{"compound": "VRh3Zn2 intermetallic", "space_group": "P4/mmm", "method": "ML-r2SCAN", "predicted energy gap including spin-orbit interaction [eV]": 0.00}
{"compound": "Tl2GaNbBr6", "space_group": "P-1", "method": "ML-r2SCAN+U+rVV10", "predicted energy gap including spin-orbit interaction [eV]": 0.77}
{"compound": "Sc6GeAu2O13", "space_group": "C2/m", "method": "ML-HSE06", "predicted energy gap including spin-orbit interaction [eV]": 2.33}
{"compound": "La4NO3Cl3", "space_group": "P6_3mc", "method": "ML-HSE06", "predicted energy gap including spin-orbit interaction [eV]": 4.19}